Neural-network predictions (not calculations)

With ML-DFT-HSE06, we obtain for Li₂CoSiSe₃As in C2/m, monoclinic an estimated band gap of 1.56 eV. Calculations on Si₅H₁₆CrN₂O₄ in P1̄, triclinic with ML-r2SCAN+rVV10 yield a hole mass of 25.1 m_e. Calculations on the CdZnTe₂(001)–ZrB₂ interface with ML-DFT-r2SCAN yield an interface energy of 1.63 J/m². With ML-r2SCAN, quasi-harmonic to first order, we obtain for intermetallic ScIn₅Ga₃Pt₆ in C2, monoclinic a mean linear thermal expansion at 300 K by r2SCAN of 11.0 10⁻⁶/K. With ML-DFT-r2SCAN, we obtain for TiNp(PO₄)₃ in R3c, rhombohedral a hole mass of 12.0 m_e. With ML-r2SCAN+rVV10, we obtain for Cd(0001) on Sr-terminated SrMoO₃(001) (remark: this method failed a lab check) a work of separation of 0.87 J/m². Calculations on amorphous Sc₂O₃–SrO (83.5 mol% Sc₂O₃, 16.5 mol% SrO) with ML-r2SCAN+rVV10 (remark: a learned potential made the glass) yield a Young's modulus of 125 GPa. With ML-DFT-r2SCAN, we obtain for V_Bi⁰ in BiGeBO₅ in P3₁, trigonal (Bi-rich) a defect formation energy of 7.44 eV. With ML-DFT-r2SCAN, we obtain for P_Si in silicon carbide in P6₃mc, hexagonal (remark: further charges may be stable) a transition level above valence band (0/-1) of 3.15 eV. Calculations on cubic Ag₃PO₄(110) on cuprite Cu₂O(110), coincidence cell 2 with ML-r2SCAN+rVV10 with HSE06 band edges yield a valence offset (film less substrate) of -0.76 eV. With ML-DFT-r2SCAN, we obtain for a (100)-oriented Sr₂ZrTiBi₂Mo₂O₁₄ surface in C2/c, monoclinic a surface energy of 0.73 J/m2. With ML-r2SCAN+rVV10, we obtain for V_In⁰ in bismuth indium telluride BiInTe in Pnma, orthorhombic (In-rich) a defect formation energy of 1.97 eV.